crystal; symmetry; system; functional; remark; result
amorphous (HfO₂)₀.₆₃(Ta₂O₅)₀.₂₂₆(Lu₂O₃)₀.₁₄₄; -; -; ML-r2SCAN+rVV10; a learned potential made the glass; E_form -3.51 eV atom⁻¹
MgTi₃Se₆; P3̄1m; -; ML-HSE06 hybrid DFT; -; predicted VBM–CBM gap 0.05 eV
Ac2ScV2SnO10; P21/c; Sc and V on each other's sites, charge: 0; ML-r2SCAN+U; -; ΔE for site exchange of a nearby atom pair 0.26 eV
ScCe₇O₁₂(110); Pca2₁; -; ML-r2SCAN meta-GGA; -; γ_surf 0.91 J m-2
NbSe₂/single-layer WS₂ junction; -; -; ML-r2SCAN+rVV10; -; unrelaxed work of adhesion 0.30 J m-2
Ca₇NbGe₄O₁₇F; Pc; oxygen-on-fluorine antisite; ML-HSE06 hybrid DFT; further charges may be stable; acceptor level (0/−) above Ev 1.73 eV
Sr₃(AsO₄)₂; R3̄m; -; ML-r2SCAN meta-GGA; -; heat of formation -2.53 eV atom⁻¹
Li₈AlRh₇S₁₆; C2/m; -; ML-r2SCANh; -; heat of formation -1.05 eV atom⁻¹